{"compound": "Ru2Si on Ge(001)", "method": "ML-r2SCAN with HSE06 band edges", "remark": "this method failed a lab check", "Schottky barrier Φn [eV]": 0.62}
{"compound": "amorphous SiO2/HfO2 with an oxide layer of 50% Tm and 50% Li", "method": "ML-r²SCAN", "remark": "a learned potential made the glass; this method failed a lab check; the HfO2 is largely crystalline", "shift in threshold voltage [V]": -0.644}
{"compound": "tetragonal Ga", "space_group": "I4/mmm, No. 139", "system": "Al as a dilute alloying solute", "method": "ML-r²SCAN", "E_sol relative to the pure solute element [eV]": 0.26}
{"compound": "amorphous Ge69Ta22Si9 oxide", "method": "ML-r2SCAN+rVV10", "remark": "a learned potential made the glass", "elastic modulus (E) [GPa]": 57}
{"compound": "amorphous Mg2Sc2O5 on GaN", "method": "ML-r2SCAN with hybrid band edges", "remark": "a learned potential made the glass; this method failed a lab check", "conduction-band offset ΔEc (Mg₂Sc₂O₅ relative to GaN) [eV]": 1.47}
{"compound": "melt-quenched amorphous (HfO₂)₀.₇₄(TeO₂)₀.₁₇(ZrO₂)₀.₀₉", "method": "ML-r2SCAN+rVV10", "remark": "a learned potential made the glass", "energy of formation [eV per atom]": -3.26}
{"compound": "BaAl6O10", "space_group": "P42/mnm", "method": "ML-r²SCAN", "ε(0)": 10.3}
{"compound": "trigonal Cs₂Si₂SnTe₆Au₄", "space_group": "P3, No. 143", "method": "ML-r²SCAN", "high-frequency dielectric constant ε∞ (r2SCAN)": 7.81}